| Compound | Method | Remark | Electron Schottky barrier [eV] |
|---|---|---|---|
| hexagonal Mo2GaC(0001) on top of trigonal CaCd2P2(10-11), coincidence cell 3 | ML-r2SCAN+rVV10 with HSE06 band edges | this method failed a lab check | 0.34 |
| I4/mmm In(101) on C2/m Y2Si2O7(110), fit 2 | ML-r2SCAN+rVV10 with HSE06 band edges | this method failed a lab check | 2.22 |
| hexagonal Cd(0001) on top of orthorhombic SrHfO3(010) | ML-r2SCAN+rVV10 with HSE06 band edges | this method failed a lab check | 2.07 |
| monoclinic Ni3Sn4(20-1) on top of trigonal AlPO4(0001) | ML-r2SCAN+rVV10 with HSE06 band edges | this method failed a lab check | 3.59 |